Estimates, from a fitted model

Columns: ML-estimated enthalpy of formation [eV/atom]; ML-estimated volume per atom V₀ [Å³ per atom]; ML-estimated modulus of rigidity [gigapascals]; ML-estimated coefficient of linear thermal expansion [10⁻⁶/K]
InIr | -0.20 16.49 49.5 10.3
HgRu2O5 | -1.00 12.04 45.5 6.7
PTe5 (Cmcm) | 0.04 32.4 9.6 20.6
RhP | -0.71 13.83 85 10.1
Ti$_{0.4028}$Zr$_{0.6042}$S$_2$ | -1.62 21.2 25.7 14.7
AsH | 0.14 16.30 8.7 27.6
Fe$_{0.77}$Ga$_{1.23}$O$_3$ | -2.03 10.39 81 8.6
Cl$_2$H$_{12}$MgSe$_6$ | -0.37 16.94 5.2 27.4